Estimated by a model fitted to DFT

Formula & Symmetry & System & Functional & Remark & Result \\
\hline
monoclinic HfO$_2$ & - & C$_{\mathrm{Hf}}$-Nb$_{\mathrm{Hf}}$ complex & ML-predicted HSE06 hybrid DFT & shallow levels aren't counted & triple donor level (+3/+2) above E$_v$ 0.26 eV \\
hexagonal GaN & - & Li$_{\mathrm{Ga}}$-Nb$_{\mathrm{Ga}}$ complex & estimated HSE06 hybrid DFT & - & binding energy (neutral pair from neutral constituents, isolated defects minus complex) 5.29 eV \\
wurtzite AlN & - & As$_{\mathrm{Al}}$-Sc$_{\mathrm{Al}}$ complex & ML-predicted HSE06 hybrid DFT & shallow levels aren't counted & double donor level (+2/+1) above E$_v$ 3.06 eV \\
low quartz (SiO$_2$) & - & Cr$_{\mathrm{i}}$-H$_{\mathrm{i}}$ complex & ML-estimated HSE06 hybrid DFT & - & binding energy (p-type limit, E$_F$ = E$_v$, isolated defects minus complex) -1.76 eV \\
4H-SiC & P63mc & Ge on Si's site next to Na on Si's site & estimated HSE06 hybrid DFT & shallow levels aren't counted & double acceptor level (-1/-2) above E$_v$ 1.55 eV \\
zinc-blende GaAs & - & I$_{\mathrm{As}}$-P$_{\mathrm{As}}$ complex & estimated HSE06 hybrid DFT & shallow levels aren't counted & transition level (+2/0) above E$_v$ 1.23 eV \\
cubic diamond (C) & - & Mg$_{\mathrm{C}}$-Sb$_{\mathrm{C}}$ complex & estimated HSE06 hybrid DFT & shallow levels aren't counted & acceptor level (0/-1) above E$_v$ 3.69 eV \\
β-Ga2O3 & C2/m & Be on Ga's site next to C on Ga's site & estimated HSE06 hybrid DFT & - & binding energy (E$_F$ = E$_v$ + E$_g$/2, isolated defects minus complex) 0.62 eV \\
baddeleyite (ZrO$_2$) & - & F$_{\mathrm{O}}$-Si$_{\mathrm{O}}$ complex & estimated HSE06 hybrid DFT & - & binding energy (F$_{\mathrm{O}}^{+1}$ + Si$_{\mathrm{O}}^{+6}$ → (F$_{\mathrm{O}}$–Si$_{\mathrm{O}}$)$^{+7}$, isolated defects minus complex) -0.67 eV \\
HfZrO4 & Pc & Sc on Hf's site next to interstitial Fe, an ordered alloy & ML-predicted HSE06 hybrid DFT & - & binding energy (Sc$_{\mathrm{Hf}}^{-1}$ + Fe$_{\mathrm{i}}^{+1}$ → (Sc$_{\mathrm{Hf}}$–Fe$_{\mathrm{i}}$)$^{0}$, isolated defects minus complex) 0.4 eV \\
diamond cubic Si & #227 & F$_{\mathrm{Si}}$-S$_{\mathrm{Si}}$ complex & estimated HSE06 hybrid DFT & - & binding energy (neutral pair from neutral constituents, isolated defects minus complex) 2.97 eV \\
2H-WS2 & P63/mmc & interstitial Li next to interstitial Na & ML-estimated HSE06 hybrid DFT & - & binding energy (Li$_{\mathrm{i}}^{+1}$ + Na$_{\mathrm{i}}^{+1}$ + 2 e⁻ → (Li$_{\mathrm{i}}$–Na$_{\mathrm{i}}$)$^{0}$, isolated defects minus complex) -0.41 eV \\
α-Al2O3 & R-3c & C on Al's site next to In on Al's site & ML-predicted HSE06 hybrid DFT & shallow levels aren't counted & transition level (-4/-5) below E$_c$ 0.89 eV \\
CaF$_2$ & #225 & Hf$_{\mathrm{Ca}}$-P$_{\mathrm{F}}$ complex & ML-predicted HSE06 hybrid DFT & - & binding energy (neutral pair from neutral constituents, isolated defects minus complex) 7.65 eV \\
alpha-quartz GeO2 & P3121 & S on O's site next to Zr on Ge's site & ML-predicted HSE06 hybrid DFT & - & binding energy (S$_{\mathrm{O}}^{+2}$ + Zr$_{\mathrm{Ge}}^{+1}$ → (S$_{\mathrm{O}}$–Zr$_{\mathrm{Ge}}$)$^{+3}$, isolated defects minus complex) 1.27 eV \\
cubic BN & - & C$_{\mathrm{B}}$-Ge$_{\mathrm{B}}$ complex & surrogate HSE06 hybrid DFT & - & binding energy (neutral pair from neutral constituents, isolated defects minus complex) 2.21 eV \\
zinc-blende ZnTe & #216 & bromine–vacancy pair moving on the tellurium sublattice, q=-1 & ML-HSE06 hybrid DFT & - & migration barrier 2.19 eV \\
zinc-blende GaSb & - & Ta$_{\mathrm{Ga}}$-Zn$_{\mathrm{Ga}}$ complex & estimated HSE06 hybrid DFT & - & binding energy (neutral pair from neutral constituents, isolated defects minus complex) 0.05 eV \\
zinc-blende ZnS & #216 & aluminum–vacancy pair moving on the zinc sublattice, q=-1 & surrogate r2SCAN meta-GGA & - & migration barrier 1.62 eV \\
zinc-blende SiGe & - & carbon dopant on a silicon site paired with vanadium at an interstitial site, ordered alloy & ML-predicted HSE06 hybrid DFT & - & binding energy (C$_{\mathrm{Si}}^{0}$ + vanadium$_{\mathrm{i}}^{+1}$ → (C$_{\mathrm{Si}}$–vanadium$_{\mathrm{i}}$)$^{+1}$, isolated defects minus complex) 0.32 eV \\
bixbyite In$_2$O$_3$ & #206 & interstitial gallium diffusion, q=+1 & ML-predicted r2SCAN meta-GGA & - & migration barrier 1.01 eV \\
2H-MoS2 & P63/mmc & Al on Mo's site next to Ge on Mo's site & ML-HSE06 hybrid DFT & shallow levels aren't counted & double acceptor level (-1/-2) above E$_v$ 0.43 eV \\
A-La$_2$O$_3$ & - & C$_{\mathrm{O}}$-Ca$_{\mathrm{La}}$ complex & ML-estimated HSE06 hybrid DFT & shallow levels aren't counted & transition level (+5/+3) above E$_v$ 2.67 eV \\